A fitted model's guesses for real and hypothetical materials (not simulated directly)

With ML-G0W0 with spin-orbit coupling, we obtain for H10C8SNO3 (P23) a predicted band-gap energy of 6.07 eV.
With ML-HSE06, we obtain for Sr4PdIr2O9 (P1) a predicted band-gap energy of 1.71 eV.
With ML-HSE06, we obtain for the cesium neodymium copper oxide CsNdCuO3 (Cmcm) (remark: 4f levels left out) a predicted band-gap energy of 3.21 eV.
Calculations on the cesium barium uranium sulfide Cs2Ba2US6 (C2/m) with ML-DD-r2SCANH with spin-orbit coupling yield a predicted band-gap energy of 2.97 eV.
With ML-DD-r2SCANH with spin-orbit coupling, we obtain for LaSrSbSe4 (P31m) a predicted band-gap energy of 1.53 eV.
With ML-HSE06, we obtain for C4H7Cl3O (P2_1/c) a predicted band-gap energy of 6.01 eV.
Calculations on WYCa5O5NF6 (P1) with ML-HSE06 yield a predicted band-gap energy of 4.35 eV.
Calculations on PtOF2 (C2/m) with ML-HSE06 yield a predicted band-gap energy of 2.74 eV.
Calculations on CsTaSb4 (P21) with ML-GW (G0W0 from r2SCAN) yield a predicted band-gap energy of 0.97 eV.
With an ML model of an optimally tuned hybrid with spin-orbit coupling, we obtain for SrCaIn4O8 (Imm2) a predicted band-gap energy of 3.41 eV.
With ML-HSE06, we obtain for N26H46O4 (P-1) a predicted band-gap energy of 5.27 eV.
Calculations on the strontium niobium nitride SrNb2N4 (Fd-3m) with ML-HSEsol yield a predicted band-gap energy of 1.62 eV.
With ML-HSE06, we obtain for Ba2RbBiO6 (Fm-3m) a predicted band-gap energy of 2.48 eV.
Calculations on MgTa30Zn2Ag21 intermetallic (Amm2) with ML-HSE06 yield a predicted band-gap energy of 0.00 eV.
Calculations on AgNb3F18 (R-3) with ML-HSE06 yield a predicted band-gap energy of 2.97 eV.
With ML-HSE06, we obtain for Nb3Cu2Ge2 (C2/m) a predicted band-gap energy of 0.00 eV.
Calculations on Ca2WRhI6 (R-3) with ML-HSE06 yield a predicted band-gap energy of 1.24 eV.
Calculations on Ca2PoF8 (Imm2) with ML-HSE06 yield a predicted band-gap energy of 6.37 eV.
Calculations on Ag2In6Al3RbP6Se6 (P2_1/m) with ML-evGW0 yield a predicted band-gap energy of 1.75 eV.
Calculations on the hafnium magnesium molybdenum oxide HfMg3MoO8 (P2_12_12) with ML-HSE06 yield a predicted band-gap energy of 3.98 eV.
Calculations on ordered KGe0.5Si1.5P3 (C2) with ML-HSE06 yield a predicted band-gap energy of 1.62 eV.
Calculations on Sc3Rh7P4 (C2/m) with ML-HSE06 yield a predicted band-gap energy of 0.00 eV.
With ML-HSE06, we obtain for Li2PbGeO4 (I-42m) a predicted band-gap energy of 4.34 eV.
Calculations on Tl3NaU2Se6 (C2/m) with ML-HSE06 yield a predicted band-gap energy of 1.65 eV.